Machine-learning estimates, not calculations

| Crystal | Space group | Case | Theory | Result |
|---|---|---|---|---|
| 3C-SiC | - | interstitial O in the -2 charge state | surrogate r2SCAN | migration barrier 2.84 eV |
| AlAs | F-43m | migration of interstitial Zn, zinc-blende, charge +2 | ML-predicted r2SCAN | migration energy 0.67 eV |
| LaAlO3 | R-3c | interstitially diffusing Br, q = +1, rhombohedral | ML-r2SCAN | migration barrier 1.46 eV |
| wurtzite ZnO | - | La substituting Zn and migrating via a Zn vacancy with charge -1 | estimated r2SCAN | migration barrier 1.59 eV |
| HfO2 | - | -5 state of vacancy-assisted Lu on Hf sites (with V_Hf), polar orthorhombic | ML-predicted HSE06 | long-range migration barrier 2.96 eV |
| BN | P63/mmc | Cl migration by the vacancy mechanism, hexagonal, on N's site, paired with a vacancy of N, charge +3 | ML-HSE06 | migration barrier 5.42 eV |
| InGaZnO4 | P2/m | Co on interstitial sites in the 0 charge state, ordered crystalline | estimated HSE06 | rate-limiting migration barrier 0.39 eV |
| zinc-blende InP | - | Nb_In bound to a nearest-neighbour In vacancy in charge state -2 | estimated HSE06 | hopping barrier for long-range diffusion 1.93 eV |
| anatase TiO2 | - | Cr_i, q = +2 | surrogate r2SCAN | migration enthalpy 0.91 eV |
| cadmium(II) telluride | #216 | vanadium interstitial migration, zinc-blende, q=+1 | ML-estimated r2SCAN meta-GGA | migration barrier 0.73 eV |